Estimates for ideal, clean interfaces

ML-predicted r²SCAN+rVV10 run on orthorhombic IrSi(101) on top of rhombohedral AgScO₂(0001) (remark: this method failed a lab check: work of separation) finished: work of separation = 2 J/m²
ML-predicted r²SCAN+rVV10 run on Sr(001)/YVO₄(110) (zircon type) (remark: this method failed a lab check: a work of adhesion's change between two substrates) finished: work of separation = 1.1 J/m²
ML-predicted r²SCAN+rVV10 run on I4/mmm Hf3Te2(001) on Fm-3m K2Pt(110) (remark: this method failed a lab check: work of separation) finished: work of separation = 0.5 J/m²
ML-predicted r²SCAN+rVV10 run on orthorhombic NiSb₂(010) on top of cubic Pt(111) finished: work of separation = 2.4 J/m²
ML-predicted r²SCAN+rVV10 run on hexagonal LaZn₅(0001) on top of cubic LaSn₃(110) finished: work of separation = 1.8 J/m²
ML-predicted r²SCAN+rVV10 run on P21/m ZrSe3(001) on P4/nmm WO3(001) finished: work of separation = 0.2 J/m²
ML-predicted r²SCAN+rVV10 run on I4/mmm Gd2BiO2(103) on P4/nmm LaCuOSe(100) (remark: this method failed a lab check: work of separation) finished: work of separation = 1.2 J/m²
ML-predicted r²SCAN+rVV10 run on Ta(110)/IrO₂(101) (rutile type) (remark: this method has passed no lab check, and failed one on pairs that react) finished: work of separation = 5.6 J/m²
ML-predicted r²SCAN+rVV10 run on cubic TiTc(110) on top of tetragonal MoB(001) finished: work of separation = 5.5 J/m²
ML-predicted r²SCAN+rVV10 run on cubic Ta(100) on top of cubic Cu(100) finished: work of separation = 3.7 J/m²
ML-predicted r²SCAN+rVV10 run on hexagonal SrAg₅(0001) on top of cubic YbPd(110) finished: work of separation = 2.1 J/m²
ML-predicted r²SCAN+rVV10 run on tetragonal YVO₄(110) on top of tetragonal SrAu₂O₄(100) finished: work of separation = 2 J/m²
ML-predicted r²SCAN+rVV10 run on hexagonal Zn(0001) on top of monoclinic MgGeO₃(111̄) (remark: this method failed a lab check: work of separation) finished: work of separation = 0.8 J/m²
ML-predicted r²SCAN+rVV10 run on tetragonal TiAl₃(001) on top of orthorhombic BaZnOS(010) (remark: this method failed a lab check: work of separation) finished: work of separation = 1.1 J/m²
ML-predicted r²SCAN+rVV10 run on tetragonal MoSi₂(001) on top of tetragonal Mg₂NF(001) (remark: this method failed a lab check: work of separation) finished: work of separation = 1.3 J/m²
ML-predicted r²SCAN+rVV10 run on cubic YZn(100) on top of hexagonal Tm(101̄1) finished: work of separation = 2.6 J/m²